Ga (010) on a RuSi (110) (caesium chloride structure) substrate by ML-r2SCAN+rVV10 (remark: this method failed a lab check) => interfacial work of separation 2.43 J m-2
Zr(0001) on WB(112) (α-MoB structure) by ML-r2SCAN+rVV10 (remark: this method failed a lab check) => interfacial work of separation 4.57 J m-2
Au (001) on a KCl (001) (rock salt structure) substrate by ML-r2SCAN+rVV10 (remark: this method failed a lab check) => interfacial work of separation 0.41 J m-2
Co (0001) on an Y-terminated YB2 (11−21) (aluminium diboride structure) substrate by ML-r2SCAN+rVV10 (remark: this method failed a lab check) => interfacial work of separation 2.87 J m-2
Cu (111) on a MgB-terminated MgB2 (10−14) (aluminium diboride structure) substrate by ML-r2SCAN+rVV10 (remark: this method failed a lab check) => interfacial work of separation 2.57 J m-2
Pt (001) on a BaWO4 (101) (scheelite structure) substrate by ML-r2SCAN+rVV10 (remark: this method failed a lab check) => interfacial work of separation 0.72 J m-2
Sc(0001) on NbC(110) (rock salt structure) by ML-r2SCAN+rVV10 (remark: this method failed a lab check) => interfacial work of separation 4.87 J m-2
Zr (0001) on a CeO2 (111) (fluorite structure) substrate by ML-r2SCAN+rVV10 (remark: this method failed a lab check) => interfacial work of separation 3.08 J m-2
V (110) on a Ta-terminated Ta2B (001) (CuAl2 structure) substrate by ML-r2SCAN+rVV10 (remark: this method failed a lab check) => interfacial work of separation 5.03 J m-2
Co(0001) on Y2Si2O7(111) (thortveitite structure) by ML-r2SCAN+rVV10 (remark: this method failed a lab check) => interfacial work of separation 1.06 J m-2
Ir (111) on a Mo2C (101) (ζ-Fe2N structure) substrate by ML-r2SCAN+rVV10 (remark: this method failed a lab check) => interfacial work of separation 4.45 J m-2
Pt (111) on a Ta2Si (101) (CuAl2 structure) substrate by ML-r2SCAN+rVV10 (remark: this method failed a lab check) => interfacial work of separation 5.26 J m-2
Re (0001) on a CoSi2 (111) (fluorite structure) substrate by ML-r2SCAN+rVV10 (remark: this method failed a lab check) => interfacial work of separation 4.30 J m-2
Pb (001) on a Mo2N (100) (anti-anatase structure) substrate by ML-r2SCAN+rVV10 (remark: this method failed a lab check) => interfacial work of separation 1.68 J m-2
Au (111) on an YVO4 (100) (zircon structure) substrate by ML-r2SCAN+rVV10 (remark: this method failed a lab check) => interfacial work of separation 0.55 J m-2
Mo (110) on a TaSi2 (0001) (C40 structure) substrate by ML-r2SCAN+rVV10 (remark: this method failed a lab check) => interfacial work of separation 5.16 J m-2
Ru (0001) on a Bi2O3 (−101) (bismite structure) substrate by ML-r2SCAN+rVV10 (remark: this method failed a lab check) => interfacial work of separation 1.35 J m-2
CuAu (101) on a SrF2 (110) (fluorite structure) substrate by ML-r2SCAN+rVV10 (remark: this method failed a lab check) => interfacial work of separation 0.46 J m-2
Zn (0001) on a K-terminated KMgF3 (001) (cubic perovskite structure) substrate by ML-r2SCAN+rVV10 (remark: this method failed a lab check) => interfacial work of separation 0.28 J m-2
Sn (100) on a Mo2N (100) (anti-anatase structure) substrate by ML-r2SCAN+rVV10 (remark: this method failed a lab check) => interfacial work of separation 2.14 J m-2
W (110) on a Ga2O3 (010) (β-gallia structure) substrate by ML-r2SCAN+rVV10 (remark: this method failed a lab check) => interfacial work of separation 3.05 J m-2
Ni (001) on a TiB (101) (FeB structure) substrate by ML-r2SCAN+rVV10 (remark: this method failed a lab check) => interfacial work of separation 4.67 J m-2
Au(001) on BiOCl(001) (matlockite structure) by ML-r2SCAN+rVV10 (remark: this method failed a lab check) => interfacial work of separation 0.42 J m-2
Cr(110) on Sr-ended SrHfO3(010) (orthorhombic perovskite structure) by ML-r2SCAN+rVV10 (remark: this method failed a lab check) => interfacial work of separation 1.19 J m-2